Estimates, from a fitted model

Columns: ML-estimated polycrystalline bulk modulus [gigapascals]; ML-estimated thermal conductivity [W/(m K)]; ML-estimated formation energy [eV/atom]; ML-estimated Debye temperature [K]; ML-estimated average volume per atom [Å³]
ScO | 173, 36.9, -3.2, 666, 11.30
Na2Sb4Te | 23.1, 0.80, -0.36, 167, 31.5
Zr2Mg4H2O9 | 121, 4.13, -3.0, 634, 9.94
EuCdSn | 41.5, 1.99, -0.61, 199, 27.9
YBiTe3 | 34.6, 0.92, -0.8, 177, 33.0
K8BiPb2Br15 | 13.6, 0.353, -1.5, 135, 35.3
AgI2BrCl2 | 14.8, 0.346, -0.31, 114, 31.6
Cr2PC | 205, 16.1, -0.38, 662, 10.45
Zn2Si | 77, 8.5, -0.06, 413, 17.36
Cu0.6Zn1.32Ti1.04O4 | 156, 2.78, -2.3, 496, 10.71
I2O7 | 28.2, 5.6, -0.14, 275, 14.39
In13Tl3S21 | 45.9, 1.02, -0.72, 217, 23.2
PbBr4 [C2/c] | 11.3, 0.55, -0.55, 101, 36.0
BaCa2Fe2Bi2O8 | 82, 1.66, -2.2, 320, 14.76
Hf6Si2WC5 | 207, 18.7, -0.9, 430, 13.58
Cd2Si | 63, 7.4, 0.02, 273, 21.9
CeCo4Pt | 151, 14.8, -0.31, 290, 14.50
GaV4Te8 | 56, 1.37, -0.51, 207, 24.9
MnGaCo | 127, 10.6, -0.27, 391, 12.57
TmCrB4 | 222, 12.3, -0.72, 796, 9.62
MnHf9O20 | 201, 4.36, -3.6, 463, 11.46
ONbV | 226, 30.8, -1.6, 516, 12.46
KFeI3 [C2/c, monoclinic] | 14.9, 0.72, -0.9, 123, 35.9
Ho2MnO4 | 146, 3.72, -3.4, 393, 13.82
LuGaO3 [Pnma, orthorhombic] | 195, 6.2, -3.1, 481, 11.10
V0.6Mo1.4P | 250, 17.5, -0.63, 499, 13.69
Zn0.79Fe0.21Se | 60, 3.86, -0.76, 259, 22.7
Ni2Ti7O15 | 178, 2.78, -2.9, 611, 11.19
Al2Ru2O7 | 229, 8.2, -2.2, 661, 9.74
CaCo [Immm, orthorhombic] | 38.8, 11.6, 0.01, 245, 24.6
YbSi2 | 84, 20.5, -0.55, 355, 18.34
MnI | 21.9, 1.72, -0.51, 151, 29.2